ML-r2SCAN+rVV10 and r2SCAN gives Ag2Se4TiZn (space group I-42m, no. 121) a highest longitudinal piezoelectric charge constant d of 6 pC/N. ML-r2SCAN meta-GGA predicts that Rh3SbSr2 (space group R3m, no. 160) has an imaginary part of the interband dielectric function at 0.75 eV of 42. ML-r2SCAN meta-GGA predicts that Ag2SnSb16Pd5Au2 (space group C2/m) has an unscreened free-carrier plasma energy ħω_p of 3.5 eV. ML-r2SCAN meta-GGA predicts that CaMgPdPt (space group F-43m) has an unscreened free-carrier plasma energy ħω_p of 5.5 eV.